Machine-learning estimates, not calculations

| Compound | Space group | System | Method | Result |
|---|---|---|---|---|
| 3C-SiC | - | Si vacancy beside a Ge_Si substitution | ML-HSE06 | energy released by the reaction Ge_Si(0) + v_Si(-1) → Ge_Si–v_Si(-1) -0.06 eV |
| monoclinic HfO2 | P21/c | Ti substituting for Hf in the first coordination shell of the Ta_Hf substitutional defect | ML-predicted HSE06 | fixed-charge binding energy for Ta_Hf(0) + Ti_Hf(-1) → Ta_Hf–Ti_Hf(-1) 0.12 eV |
| theta-Al2O3 | - | vacancy of O next to interstitial Li | estimated HSE06 | complex binding energy with E_F at the conduction band's bottom 1.27 eV |
| monoclinic ZrO2 | P21/c | Ti occupying one Zr site and Te at a site normally held by O on neighbouring sites | surrogate HSE06 | charge-neutral pair binding energy 0.98 eV |
| bixbyite In2O3 | - | first-neighbour pair formed by Ti substituting for In and Y substituting for In | ML-predicted HSE06 | energy lowering upon pairing, Ti_In(+1) + Y_In(0) → Ti_In–Y_In(+1) 0.1 eV |